Approximate values: calculated results with some random noise added.

Density functional theory with approximate r²SCAN puts the association energy for Si_Al (q = -3) + V_O (q = 0) ⇌ (Si_Al-V_O) (q = -3) (energy cost of separating the pair) for Si on Al's site next to a vacancy of O in α-Al2O3 (R-3c) (remark: Si_Al–v_O(-3) can rearrange into a lower defect; Si_Al–v_O can rearrange into a lower defect; some electrons of Si_Al(-3) may be the host's own) at 3.48 eV.
Checked the approximate HSE association energy for Fermi level at the conduction band minimum (energy cost of separating the pair) for B on Ga's site next to B on Ga's site in zinc-blende GaAs (F-43m) and got about -0.10 eV.
With exchange and correlation described by approximate HSE, the association energy for Fermi level in the middle of the gap (energy cost of separating the pair) for a C substitutional on O next to a F interstitial in alpha-quartz SiO2 (No. 154) (remark: C_O–F_i can rearrange into a lower defect; F_i can rearrange into a lower defect) is about 3.09 eV.
When a vacancy on the Al sublattice next to a H interstitial in sapphire (Al2O3) (remark: the host may rearrange around v_Al–H_i(+2); v_Al(+3) can rearrange into a lower defect; the host may rearrange around v_Al(+3); v_Al can rearrange into a lower defect) is treated with approximate HSE, the association energy for Fermi level at the valence band maximum (energy cost of separating the pair) is about 0.9 eV.
For a N substitutional on O next to a N substitutional on O in anatase TiO2 (No. 141) (remark: a level of N_O–N_O may be missing), the association energy for N_O (q = -1) + N_O (q = -1) ⇌ (N_O-N_O) (q = -2) (energy cost of separating the pair) at the approximate HSE level of theory is 0.1 eV.
The approximate HSE association energy for C_Al (q = +1) + Cl_O (q = +1) ⇌ (C_Al-Cl_O) (q = +2) (energy cost of separating the pair) for a C substitutional on Al next to a Cl substitutional on O in alpha-Al2O3 (No. 167) (remark: C_Al–Cl_O can rearrange into a lower defect) is about 0.6 eV.
Turning to an Al substitutional on Sn next to a Ga substitutional on Sn in rutile SnO2 (remark: the host may rearrange around Al_Sn–Ga_Sn(+1); a lower state of Al_Sn–Ga_Sn(+1) may be missing), the approximate HSE association energy for Fermi level at the valence band maximum (energy cost of separating the pair) amounts to 0.73 eV.
Approximate HSE association energy for N_O (q = -1) + P_Si (q = +1) ⇌ (N_O-P_Si) (q = 0) (energy cost of separating the pair) for a N substitutional on O next to a P substitutional on Si in low quartz (SiO2): about 2.55 eV.
We report the approximate HSE association energy for Fermi level in the middle of the gap (energy cost of separating the pair) for a Na substitutional on Ca next to a vacancy on the Ca sublattice in cubic CaF2 (No. 225) (remark: Na_Ca–v_Ca(-3) may not be converged) as -1.0 eV.
Using approximate PBE0, we find that the association energy for F_O (q = +1) + Mg_Zn (q = 0) ⇌ (F_O-Mg_Zn) (q = +1) (energy cost of separating the pair) for a F substitutional on O next to a Mg substitutional on Zn in monoclinic InGaZnO4 (No. 10, ordered alloy structure) is 0.1 eV.
Next is substitutional Ga next to substitutional N in Ge, where approximate HSE puts the association energy for Fermi level at the conduction band minimum (energy cost of separating the pair) at about 0.16 eV.
Note on a Ti substitutional on In next to a Zn substitutional on In in cubic In2O3: association energy for Ti_In (q = +1) + Zn_In (q = 0) ⇌ (Ti_In-Zn_In) (q = +1) (energy cost of separating the pair) with approximate PBE0 is 0.02 eV.
If approximate HSE is used for a C substitutional on As next to a vacancy on the Al sublattice in AlAs (remark: C_As–v_Al can rearrange into a lower defect; v_Al can rearrange into a lower defect), the resulting association energy for C_As (q = -1) + V_Al (q = 0) ⇌ (C_As-V_Al) (q = -1) (energy cost of separating the pair) is -0.46 eV.
As for a Si substitutional on Hf next to a W substitutional on Hf in monoclinic HfO2 (No. 14) (remark: some electrons of Si_Hf–W_Hf(-3) may be the host's own; some electrons of Si_Hf(-2) may be the host's own), the association energy for Si_Hf (q = -2) + W_Hf (q = -1) ⇌ (Si_Hf-W_Hf) (q = -3) (energy cost of separating the pair) with approximate HSE comes out at -0.44 eV.
The association energy for Hf_Zr (q = 0) + Nb_Zr (q = 0) ⇌ (Hf_Zr-Nb_Zr) (q = 0) (energy cost of separating the pair) that approximate HSE assigns to a Hf substitutional on Zr next to a Nb substitutional on Zr in monoclinic ZrO2 is 0.04 eV.
At the approximate HSE level, the association energy for Fermi level in the middle of the gap (energy cost of separating the pair) for In on Si's site next to interstitial H in diamond cubic Si (Fd-3m) is about 0.9 eV.
According to approximate HSE, the association energy for Fermi level at the conduction band minimum (energy cost of separating the pair) for a N substitutional on O next to a Nb substitutional on Zr in monoclinic ZrO2 (No. 14) equals -0.2 eV.
Approximate HSE puts the association energy for C_S (q = 0) + Mo_W (q = 0) ⇌ (C_S-Mo_W) (q = 0) (energy cost of separating the pair) for C on S's site next to Mo on W's site in 2H-WS2 (P63/mmc) at 0.23 eV.
